All values below are estimates from a machine-learned model of what the named method would give, not calculations or measurements. Some random noise has been added.

The ML-r2SCAN relaxed separation work for the Ru(0001)-on-Zr-ended CaZrO3(010) (orthorhombic perovskite structure) interface carrying N impurities at 7.3e14 cm⁻² (remark: not checked against measurements) is about 0.64 J/m².
The ML-r2SCAN functional places the relaxed adhesion energy (work per area to split the interface, minimized over which surface keeps the impurity) for tetragonal zirconia-type HfO2(101) covered first with O impurities at 1.1e15 cm⁻² and then with Pt(111) (remark: not checked against measurements) at 0.13 J/m2.
In ML-r2SCAN, the work of separation after relaxation associated with Mo(110) on polar orthorhombic hafnia-type ZrO2(210) with Cr at a dose of 2.6e14 cm^-2 trapped beneath the film (remark: not checked against measurements) is 1.9 J/m².
Going by ML-r2SCAN+rVV10, the relaxed film-substrate work of separation for Co(0001) bonded to Y2SiO5(-111) (X2 oxyorthosilicate structure) with 1/2 ML of S in between (remark: this method failed a lab check: a work of adhesion's change between two substrates) should be 0.4 J/m².
If you need the relaxed interfacial work of separation for Si-ended La2SiO5(010) (X1 oxyorthosilicate structure) covered first with P impurities at 4.8e14 cm⁻² and then with K(110) (remark: not checked against measurements), ML-r2SCAN gives 0.3 J/m².
At the ML-r2SCAN level, the relaxed work of separation (cost per unit area of detaching the film, with the impurity on the more favourable face) for Au(111) bonded to CrB-type VB(101) with 1.3e15 F atoms per square centimetre in between (remark: not checked against measurements) is about 0.1 J/m².
ML-r2SCAN+rVV10 predicts the film-substrate work of separation (including relaxation, with the impurity remaining on the surface where it is more stable) for an overlayer of Sr(111) on TiAl-ended antiperovskite-type Ti3AlC(001) with Cl at a dose of 1.1e15 cm^-2 at the buried interface (remark: this method has passed no lab check, and failed one on pairs that react) to be 0.8 J/m2.
Evaluating the relaxed film-substrate work of separation for the Al(111)/B-ended AlB2(0001) (aluminium diboride structure) stack with C at an areal density of 8.6 nm^-2 between the layers (remark: not checked against measurements) with ML-r2SCAN gives 0.94 J/m2.
In the case of the La(001)/Hf-ended SrHfO3(101) (orthorhombic perovskite structure) interface after the addition of 10.5 C atoms per square nanometre (remark: not checked against measurements), the relaxed interfacial work of separation from ML-r2SCAN is 0.1 J/m².
For Al3Sc(111) bonded to rock salt-type HfC(001) with N impurities at 9.3e14 cm⁻² in between (remark: not checked against measurements), the relaxed separation work expected from ML-r2SCAN is 0.7 J/m2.
ML-r2SCAN+rVV10 | an interface holding Cr at 5.7 atoms per nm² between Pt(001) and In2O3(0001) (corundum structure) (remark: this method failed a lab check: a work of adhesion's change between two substrates) | relaxed work of separation | about 3.16 J/m2
In this work, the film-substrate work of separation (including relaxation, with the impurity remaining on the surface where it is more stable) for the Fe(110)/HfC(001) (rock salt structure) interface with 0.23 ML of C (remark: not checked against measurements) at the ML-r2SCAN level is 3.1 J/m².
